Calculated results with some random noise added

Calculations on diffusion of the Sc$_{\mathrm{Zr}}$-V$_{\mathrm{Zr}}$ complex in zirconium oxide ZrO$_{2}$ (space group P2$_{1}$/c) (monoclinic, -5 charge state) with approximate r2SCAN meta-GGA (remark: The guest and the vacancy have formal charges of one sign, so they may repel, and be kept together only by the definition) yield a migration barrier (along [0 0 1]) of 2.48 eV. Calculations on the F$_{\mathrm{O}}$–N$_{\mathrm{O}}$ center in θ-Al$_{2}$O$_{3}$ (space group C2/m) with approximate HSE06 hybrid DFT yield a transition level above valence band (0/-2) of 6.29 eV. Calculations on the Be$_{\mathrm{Al}}$–Mg$_{\mathrm{Al}}$ center in wurtzite AlN (space group P6$_{3}$mc) with approximate HSE06 hybrid DFT yield a transition level above valence band (0/-1) of 1.06 eV. Calculations on Sc on Si's site next to interstitial F in 4H-SiC (space group P63mc) with approximate HSE06 hybrid DFT yield a transition level above valence band (0/-2) of 1.69 eV. With approximate HSE06 hybrid DFT, we obtain for the Si$_{\mathrm{Ga}}$–Te$_{\mathrm{As}}$ center in zinc blende GaAs (space group F-43m) a binding energy (positive if they attract) (Si_Ga(+1) + Te_As(+1) + 2 e⁻ → Si_Ga–Te_As(0)) of 0.39 eV. With approximate HSE06 hybrid DFT, we obtain for the Mg$_{\mathrm{Hf}}$–Y$_{\mathrm{Hf}}$ center in hafnium oxide HfO$_{2}$ (space group Pca2$_{1}$) a binding energy (positive if they attract) (Fermi level at mid-gap) of -0.21 eV. With approximate r2SCAN meta-GGA, we obtain for Ca$_{\mathrm{i}}$ diffusion in Si$_{3}$N$_{4}$ (space group P6$_{3}$/m) (β-phase, +2 charge state) a migration barrier (along [0 0 1]) of 0.03 eV. With approximate r2SCAN meta-GGA, we obtain for Ca migration by the interstitial mechanism in InP (space group F-43m) (zinc-blende, charge +2) a migration barrier (in all three dimensions) of 1.26 eV.